However they are worded, all statements below give machine-learned estimates of the named method's results, not calculations or measurements. Some random noise has been added.

Within the surrogate HSE06 approximation, the pair binding energy for an added Zr atom on top of the layer directly beside the Ga-on-W substitution in monolayer WSe2 (remark: all defects neutral) takes the value 2.8 eV.
For a system consisting of F at a site normally held by Se and S substituting for Se in adjacent positions in the monolayer MoSe2 lattice, the surrogate HSE06 pair binding strength (energy by which the neutral pair lies below its separate neutral constituents) is 0.4 eV.
In the case of substitutional F on the O site paired with substitutional B on the Y site at nearest-neighbour distance in Y2O3 (Ia-3), the defect binding energy (pair and separate parts all uncharged, positive means bound) from surrogate HSE06 is about 1.49 eV.
We consider Be substituting for B and the Br_As substitutional defect in adjacent positions in the BAs lattice, for which the surrogate HSE06 neutral-pair binding energy is 3.0 eV.
The value we adopt for the surrogate HSE06 complex binding energy (sum of the two neutral formation energies minus that of the neutral pair) of the nearest-neighbour configuration of interstitial S and a vacancy left by a missing Ge atom in quartz-type GeO2 is 9.4 eV.
For Mo occupying one W site and the V_W defect on neighbouring sites in WSe2 (P63/mmc) (remark: all defects neutral), the pairwise binding energy at the surrogate HSE06 level of theory is about 0.1 eV.
Question: For the Pt-on-Hf substitution next to C at an interstitial site in hafnon, HfSiO4, what is the neutral complex binding energy in surrogate HSE06? Answer: 3.82 eV.
We consider interstitial Ti and the Se-on-O substitution side by side in tetragonal SrTiO3, for which the surrogate HSE06 binding energy (neutral pair relative to its separate neutral parts, positive if bound) is 0.83 eV.
Evaluating the pairing energy (isolated neutral defects minus neutral pair, positive if bound) for a defect pair in monoclinic ZrO2 with one Au atom in an interstitial position next to substitutional P on the O site with surrogate HSE06 gives about 1.7 eV.
Surrogate HSE06 puts the association energy (energy released on pairing, with all species neutral) for Bi occupying one O site with interstitial Nb as its nearest neighbour in CeO2 at about 1.18 eV.
According to surrogate HSE06, the pair binding strength (energy by which the neutral pair lies below its separate neutral constituents) for the F_O substitutional defect and the Co_Sn substitutional defect side by side in SnO2 equals 2.7 eV.
The predicted pair binding energy (energy of the isolated neutral defects minus that of the neutral pair) for a single Nb interstitial directly beside the Co interstitial in GaN, using surrogate HSE06, is 2.7 eV.
For Mo at an interstitial site in the first coordination shell of Hf occupying one Cu site in Cu2O, surrogate HSE06 gives the pair binding energy (energy of the isolated neutral defects minus that of the neutral pair) as about 1.6 eV.
The neutral complex binding energy for S substituting for C next to Mo occupying one Si site in 4H-SiC, according to surrogate HSE06, is about 3.23 eV.
With exchange and correlation described by surrogate HSE06, the binding energy (separated minus paired, all defects neutral) for the Se-on-C substitution in the first coordination shell of Na at a site normally held by Si in 4H-SiC is 4.61 eV.
Note on the 1NN complex of the Sb_Zn substitutional defect with an interstitial Nb atom in ZnTe (F-43m): pair binding energy (energy of the isolated neutral defects minus that of the neutral pair) with surrogate HSE06 is 1.8 eV.
Within the surrogate HSE06 approximation, the binding energy for a single Bi atom replacing C next to substitutional Zn on the Si site in 4H-SiC (remark: all defects neutral) takes the value about 3.76 eV.
System: one Fe atom in place of a host Zn atom with substitutional In on the Zn site as its nearest neighbour in zinc-blende ZnSe; functional: surrogate HSE06; defect-pair binding energy (all species neutral, positive for attraction): about 1.1 eV.
